Learned estimates of DFT results for real and hypothetical materials (not simulated directly).

Hf6NiSb2 [P-62m] by ML-r²SCAN => resistivity at 300 K 44.3 μΩ cm
RuPbSb [P21/c] by ML-r²SCAN => formation energy -0.05 eV per atom
film of La2Sn5 on CdSe(10-10) by ML-r²SCAN => interface energy -0.70 J/m²
Au2TlBi2 [I4/mmm], (301) surface by ML-r²SCAN => work function 4.01 eV